{"compound": "In5Si2", "space_group": "P4/mmm", "system": "(111) surface", "method": "ML-r²SCAN", "E_ads of OOH (r2SCAN) [eV]": 3.24}
{"compound": "SnNi3O5", "space_group": "P212121, No. 19", "method": "ML-r2SCAN+U", "hole effective mass [m0]": 5.6}
{"compound": "P", "space_group": "Cmce, No. 64", "system": "isolated Co solute atom", "method": "ML-r2SCAN+rVV10", "solution energy relative to the elemental solute [eV]": 0.98}
{"compound": "film of cubic LaPb3(100) on hexagonal GaN(11-20)", "method": "ML-r2SCAN+rVV10 with HSE06 band edges", "remark": "this method failed a lab check", "E_c − E_F at the interface [eV]": 1.13}
{"compound": "ZnRuCoNb", "space_group": "P4mm, No. 99", "method": "ML-PBEsol", "electrical resistivity at 300 K [uOhm cm]": 23.8}
{"compound": "In2Nb3ScC2", "space_group": "P3m1, No. 156", "method": "ML-r²SCAN", "shear modulus of elasticity [GPa]": 98}
{"compound": "Ga2RuIn3", "space_group": "Immm, No. 71", "system": "(001) slab", "method": "ML-RPBE", "nitrogen adsorption energy calculated with the RPBE functional [eV]": 0.93}
{"compound": "a-Ga2Sr2O5/GaN", "method": "ML-r2SCAN with hybrid band edges", "remark": "a learned potential made the glass; this method failed a lab check", "conduction band discontinuity ΔE_c (positive if higher in the insulator) [eV]": 1.15}
{"compound": "film of hexagonal YGa2(10-11) on rhombohedral Ga2O3(0001)", "method": "ML-r2SCAN+rVV10 with HSE06 band edges", "remark": "this method failed a lab check", "E_c − E_F at the interface [eV]": 0.70}
{"compound": "TaPd3 on Si(110)", "method": "ML-r²SCAN", "specific interfacial energy [J/m2]": 0.07}
{"compound": "ThNa2As2", "space_group": "I-42m, No. 121", "method": "ML-r²SCAN", "ε_inf": 9.4}
{"compound": "MgPtB2O6", "space_group": "R-3, No. 148", "system": "absolute temperature 300 K", "method": "ML-r²SCAN", "lattice thermal conductivity κ_l in the absence of isotopic disorder [W m⁻¹ K⁻¹]": 25.7}
{"compound": "TiZr6ScO10", "space_group": "P-3m1, No. 164", "method": "ML-r²SCAN", "bulk modulus B_0 [GPa]": 192}
{"compound": "ReKN2", "space_group": "C2/m, No. 12", "method": "ML-HSE06", "predicted E_g [eV]": 0.11}
{"compound": "Ca2Ti3N4", "space_group": "R-3m", "method": "ML-r²SCAN", "ΔE_f [eV atom⁻¹]": -1.56}
{"compound": "In2K6NHS5", "space_group": "P-4m2, No. 115", "method": "ML-r2SCAN+rVV10", "electron effective mass m* [m0]": 0.40}
{"compound": "Cd2AlSbTe4S", "space_group": "P21/m, No. 11", "method": "ML-HSEsol", "ε_s": 15.6}
{"compound": "non-crystalline Se-Si-S (34 at.% Si and 12 at.% S, balance Se)", "method": "ML-r2SCAN+rVV10", "remark": "a learned potential made the glass", "formation energy E_f [eV atom⁻¹]": -0.42}
{"compound": "monolayer SnS2 on ZrC(100)", "method": "ML-r2SCAN+rVV10 with HSE06 band edges", "remark": "this method failed a lab check", "E_c − E_F at the interface [eV]": 0.14}
{"compound": "Cu(001) coating on Sn-terminated orthorhombic perovskite-type SrSnO3(010)", "method": "ML-r2SCAN+rVV10 with HSE06 band edges", "E_c − E_F at the interface [eV]": 0.92}
{"compound": "non-crystalline tellurium aluminum tantalum oxide (Te0.53Al0.28Ta0.19O1.955)", "method": "ML-r2SCAN+rVV10", "remark": "a learned potential made the glass", "material density [g/cm^3]": 5.42}
{"compound": "Hf2Au3Fe", "space_group": "P4mm", "system": "(210) surface", "method": "ML-r²SCAN", "carbon adsorption energy calculated with the r²SCAN functional [eV]": 2.06}
{"compound": "non-crystalline silicon aluminum yttrium oxide (Si0.37Al0.34Y0.29O1.685)", "method": "ML-r2SCAN+rVV10", "remark": "a learned potential made the glass", "formation energy E_f [eV atom⁻¹]": -3.32}
{"compound": "film of trigonal Sb2Te(0001) on rock-salt CdO(100)", "method": "ML-r2SCAN+rVV10 with HSE06 band edges", "remark": "this method failed a lab check", "E_c − E_F at the interface [eV]": -0.35}